Estimates from a network trained on simulations for possibly hypothetical materials (not first-principles results):

Formula  Symmetry  Method  Estimated energy band gap [eV]
CaV2O2F8  P-1, no. 2  ML-r2SCAN+rVV10  3.76